ML estimates for possibly hypothetical materials (not calculations):

[ML-DFT (r2SCAN)] Pt4AsTe3 (R-3m): total density of states (TDOS) at E_F = 0.477 per eV per atom
[ML-DFT (r2SCAN)] CoRh4Be (P4/mmm): total density of states (TDOS) at E_F = 1.04 per eV per atom